Surrogate-model predictions

o-HfO2 (space group Pca21, no. 29), As atom occupying a Hf lattice site neighboring a Ti atom occupying a Hf lattice site
functional: surrogate HSE
binding energy Eb for n-type limit, EF = Ec (isolated defects minus complex): -0.39 eV

SiC (space group F-43m, no. 216), interstitial Co diffusion, 3C, q = 0
functional: ML-estimated HSE
migration barrier: 1.81 eV

alpha-Al2O3, Ca atom occupying an Al lattice site neighboring a Sb atom occupying an Al lattice site
functional: ML-estimated HSE
binding energy Eb for (Ca_{Al}–Sb_{Al})^{-3} from Ca_{Al}^{-1} + Sb_{Al}^{-2} (isolated defects minus complex): -0.38 eV

low quartz (SiO2), Zn atom occupying a Si lattice site neighboring a Zr atom occupying a Si lattice site
functional: ML-estimated HSE
binding energy Eb for EF = Ev + Eg/2 (isolated defects minus complex): 0.04 eV

ZrO2 (space group P42/nmc, no. 137), interstitial Mn diffusion, tetragonal, q = +1
functional: ML-predicted HSE
migration barrier: 1.94 eV

GaN, Be interstitial defect neighboring interstitial N
functional: surrogate HSE
remark: shallow levels aren't counted
(+2/+3) level relative to the valence band maximum: 0.14 eV

Si, substitutional As atom neighboring a Fe interstitial defect
functional: ML-estimated HSE
binding energy Eb for neutral pair from neutral constituents (isolated defects minus complex): 0.09 eV

β-Si3N4 (space group P63/m, no. 176), Al atom occupying a Si lattice site neighboring a Li interstitial defect
functional: ML-predicted HSE
remark: shallow levels aren't counted
(-2/0) level relative to the valence band maximum: 5.25 eV